# Neural-network predictions for materials that may not exist (not calculations)

Crystal  Space group  Functional  Mean electron mass [electron masses]
cesium lanthanum lithium selenide CsLa2Li3Se5  Cmcm  ML-r2SCAN+rVV10  0.76
copper manganese chloride CuMnCl3  C2/m  ML-r2SCAN+U+rVV10  0.64
PoCl3F  C2/m  ML-r2SCAN+rVV10  0.88
sodium nickel platinum oxide Na2Ni2PtO6  C2/m  ML-r2SCAN+U  3.1
LaBiHf2O7  P3121  ML-r2SCAN meta-GGA  1.23
Zr3TiO8  Fmm2  ML-r2SCAN, without spin-orbit coupling, over all directions  4.8
Li3In(BO3)2  P21/c  ML-r2SCAN meta-GGA  0.63
H10AuC6N2O4  R3  ML-r2SCAN+rVV10  5.7
NbIBr3  Immm  ML-r2SCAN+rVV10  2.25
Sm2Hg2W3O12(SO4)  P1  ML-r2SCAN+rVV10  2.36
Rb-K-Zn-Sn compound RbK3Zn2Sn2  Pm  ML-r2SCAN meta-GGA  0.79
H28C25Se2S3N4O3  P-1  ML-r2SCAN+rVV10  6.6
C15H10BBrF2O2  P-1  ML-r2SCAN+rVV10  5.8
Li2NiGeO4  Imma  ML-r2SCAN+U  0.49
EuGa2I6  R3  ML-r2SCAN+rVV10  0.98
InHPO3F  P-1  ML-r2SCAN meta-GGA  0.79